{"compound": "tetragonal ZrSiSe(001) on tetragonal Cu2WS4(001)", "method": "ML-r2SCAN+rVV10", "remark": "this method failed a lab check", "work of separation [J/m²]": 0.28}
{"compound": "Mg2Y/Ge(111) metal-semiconductor junction", "method": "ML-r2SCAN with HSE06 band edges", "remark": "this method failed a lab check", "electron barrier [eV]": 0.41}
{"compound": "crystalline NiGe on amorphous HfSiO4", "method": "ML-r²SCAN", "remark": "a learned potential made the glass; this method failed a lab check", "effective work function [eV]": 4.73}
{"compound": "Sn48Ge8P44 glass", "method": "ML-r2SCAN+rVV10", "remark": "a learned potential made the glass", "formation energy [eV/atom]": 0.05}